According to ML-r2SCAN with spin–orbit coupling, Rb3NaCd2H8 (P-3m1) has an energy separation of the spin-split valence bands of 0.0 meV.

At the ML-r2SCAN with spin–orbit coupling level, C14H20BN (P21/m) shows an energy separation of the spin-split valence bands of 0.0 meV.

At the ML-r2SCAN with spin–orbit coupling level, BaZnNpO6 (P-31c, no. 163) shows an energy separation of the spin-split valence bands of 0.0 meV.

At the ML-r2SCAN with spin–orbit coupling level, Ba2ScCl7 (P2_1/c, no. 14) shows an energy separation of the spin-split valence bands of 0.0 meV.